Approximate values: calculated results with some random noise added.

This section concerns the Al_C–O_C pair in diamond (carbon), whose acceptor ionization energy (0/1-) in approximate DFT-r2SCAN is 2.83 eV.
Approximate PBE0 pairing energy for (Sc_Al-Zr_Al)¹⁻ formed from Sc_Al⁰ + Zr_Al¹⁻ (energy cost of separating the pair) for Sc on Al's site next to Zr on Al's site in wurtzite AlN (P63mc): 0.5 eV.
For reference, the approximate DFT-HSE06 pairing energy for neutral pair from neutral constituents (energy cost of separating the pair) for the Mg_Ga–Se_As pair in cubic gallium(III) arsenide is 1.92 eV.
Using approximate r2SCAN (VASP, on a learned potential's structure, grain ang: 14, mesh ang: 32, relaxed ang: 10), we find that the segregation energy per defect for a (11-21) grain boundary in Ru with S in hole 1 is -1.0 eV.
We report the approximate r2SCAN+rVV10 with HSE06 band edges valence-band offset (KLaTe2 minus MnO2) for R-3m KLaTe2(10-11) on P42/mnm MnO2(100) as 0.65 eV.
Going by approximate DFT-HSE06, the pairing energy for neutral pair from neutral constituents (energy cost of separating the pair) for the V_O–H_i pair in sinoite (disilicon dinitride oxide) (remark: the atom fills the vacancy) should be about 1.43 eV.
Within the approximate DFT-r2SCAN approximation, the migration barrier in all three dimensions for K migration by the interstitial mechanism in SiGe (F-43m, ordered zinc-blende, charge +1) takes the value about 2.32 eV.
Note on the N_O–V_Mg pair in B1 magnesia (remark: N_O–v_Mg can rearrange into a lower defect): (1-/2-) defect level above the top of the valence band with approximate DFT-HSE06 is 2.2 eV.
For the sulfur dopant replacing germanium at site 7 of plane 1, next to 3 Ti, 1 Ge and 2 Si atoms, in an amorphous Ti0.50(Si,Ge)0.50 contact to Si0.5Ge0.5 (wide sample 2), the change in electron Schottky barrier height expected from approximate HSE06 + spin-orbit coupling is -0.15 eV.
Turning to the C_O–Ti_Hf pair in m-hafnium dioxide, the approximate DFT-HSE06 metastable (4+/3+) defect level above the top of the valence band amounts to about 2.6 eV.
The entry for S diffusing interstitially in orthorhombic disilicon dinitride oxide (2- charge state) records the approximate DFT-r2SCAN upper limit of the migration energy within the (1 0 0) plane as 3.4 eV.
With exchange and correlation described by approximate DFT-r2SCAN, the dopant energy at the interface relative to that in bulk Si0.75Ge0.25 for Sn in place of Ge or Si at the interface of Si0.75Ge0.25 on Si(001) (1.69×10¹⁴ per cm²) (remark: the alloy is an ordered stand-in) is about 0.08 eV.
The approximate PBE0 data give the pairing energy for (Ge_Al-Zn_Al)²⁺ formed from Ge_Al¹⁺ + Zn_Al¹⁺ (energy cost of separating the pair) for Ge on Al's site next to Zn on Al's site in alpha-Al2O3 (R-3c) as about -0.15 eV.
In the approximate HSE06 + spin-orbit coupling description of the GaN/AlN interface, (0001) orientation, at the in-plane lattice constant of Al0.9375Ga0.0625N (remark: this method failed a lab check: barrier for holes), the valence-band offset (GaN minus AlN) is about 0.9 eV.
Applied to the SnSe(010) [Cmcm]/LaYO3(001) heterojunction, approximate r2SCAN+rVV10 with HSE06 band edges gives the conduction-band offset (SnSe minus LaYO3) as -2.89 eV.
For the segregation energy from bulk Si of Ga_Ge or Ga_Si at the Ge/Si(110) interface (1.59×10¹⁴ atoms/cm²), approximate DFT-HSE06 yields -0.61 eV.
For the pairing energy for (Sr_Hf-W_Hf)²⁺ formed from Sr_Hf⁰ + W_Hf²⁺ (energy cost of separating the pair) for the Sr_Hf–W_Hf pair in HfZrO4 (HZO) (Pc, No. 7, ordered mixed crystal) (remark: the host may rearrange around Sr_Hf–W_Hf(+2)), the approximate DFT-r2SCAN value is about 0.29 eV.
With the approximate DFT-r2SCAN functional, the activation energy for diffusion for vacancy-mediated Pd diffusion on the Ni sublattice in fcc nickel works out to about 2.51 eV.
